Estimates for ideal, clean interfaces

With ML-predicted r2SCAN+rVV10, we obtain for the orthorhombic Y3Ge4(001)/orthorhombic InPO4(011) interface (remark: this method failed a lab check: work of separation) a work of separation of 1.9 J/m2.
Calculations on Cmcm Pd3Te2(110) on I41/amd Mo2N(100) with ML-predicted r2SCAN+rVV10 yield a work of separation of 2.6 J/m2.
Calculations on the hexagonal Ru7B3(11-20)/CsCl-type TiTc(110) interface with ML-predicted r2SCAN+rVV10 yield a work of separation of 5.3 J/m2.
Calculations on the cubic MgSe(100)/cubic Si(100) interface with ML-predicted r2SCAN+rVV10 yield a work of separation of 0.8 J/m2.